Estimates for ideal, clean interfaces

RbSmSe₂ (101̄4) covered by BeO₂H₂ (001) by ML-predicted r²SCAN+rVV10 -> work of separation 0.71 J/m2
Cd (0001)–Hf-terminated SrHfO₃ (101) interface by ML-predicted r²SCAN+rVV10 (remark: this method failed a lab check: a work of adhesion's change between two substrates) -> work of separation 0.69 J/m2
P63/mmc LaSeF(0001) on R-3m RbLuO2(10-14) by ML-predicted r²SCAN+rVV10 -> work of separation 1.17 J/m2
CuAu₃ (110) covered by TiAl₃ (001) by ML-predicted r²SCAN+rVV10 -> work of separation 3.42 J/m2
Te (101̄0) covered by CdGeAs₂ (100) by ML-predicted r²SCAN+rVV10 -> work of separation 0.64 J/m2
TeO₃ (0001) covered by hexagonal C (0001) by ML-predicted r²SCAN+rVV10 (remark: this method failed a lab check: work of separation) -> work of separation 0.38 J/m2
CaZn₂P₂ (101̄1) covered by PdCoO₂ (0001) by ML-predicted r²SCAN+rVV10 (remark: this method failed a lab check: work of separation) -> work of separation 2.82 J/m2
Ta (111) covered by CoSi (111) by ML-predicted r²SCAN+rVV10 -> work of separation 4.65 J/m2
ZnGeAs₂ (101) covered by Ac (110) by ML-predicted r²SCAN+rVV10 (remark: this method failed a lab check: work of separation) -> work of separation 2.06 J/m2
P63/mmc MnAs(10-11) on R-3 SbI3(0001) by ML-predicted r²SCAN+rVV10 (remark: this method failed a lab check: work of separation) -> work of separation 0.59 J/m2
Zr₂Si (001) covered by hexagonal NbN (101̄0) by ML-predicted r²SCAN+rVV10 -> work of separation 4.2 J/m2
La₂Sn₂O₇ (100) covered by Mn₃Ga (001) by ML-predicted r²SCAN+rVV10 (remark: this method failed a lab check: work of separation) -> work of separation 2.07 J/m2
LuVO₄ (110) covered by W₅Si₃ (100) by ML-predicted r²SCAN+rVV10 (remark: this method failed a lab check: work of separation) -> work of separation 1.26 J/m2
Ba₂PbO₄ (001) covered by VN (100) by ML-predicted r²SCAN+rVV10 (remark: this method failed a lab check: work of separation) -> work of separation 1.33 J/m2
Ibam Ti6Ge5(010) on P63/mcm Hf5Si3(10-10) by ML-predicted r²SCAN+rVV10 -> work of separation 4.62 J/m2
YPt₃ (100) covered by Fe₃Si (111) by ML-predicted r²SCAN+rVV10 -> work of separation 4.64 J/m2